WRh3 on top of Si(111), with interfacial Ga by ML-r2SCAN with HSE06 band edges (remark: this method failed a lab check) → electron barrier 0.70 eV